Task: estimate the ML-HSE06 + spin-orbit coupling result for InxAl1−xAs (x = 0.1875)/In0.625Ga0.375As0.5P0.5, strained to GaAs (001) (remark: this method failed a lab check).
Answer: conduction band lineup (In0.625Ga0.375As0.5P0.5 measured from In0.1875Al0.8125As) -0.4 eV

Q: What does ML-HSE06 + spin-orbit coupling give for In0.25Ga0.75As0.0625Sb0.9375/GaSb, strained to GaSb (110) (remark: this method failed a lab check)?
A: The conduction band lineup (GaSb measured from In0.25Ga0.75As0.0625Sb0.9375) is 0.1 eV.